Calculated results with some random noise added

approximate HSE06 predicts that Cu on Ga's site next to Ga on As's site in zinc-blende GaAs (F-43m) (remark: Cu_Ga–Ga_As can rearrange into a lower defect) has an E_bind for Cu_Ga^{-} + Ga_As^{+} → (Cu_Ga–Ga_As)^{0} (positive = bound) of 1.7 eV.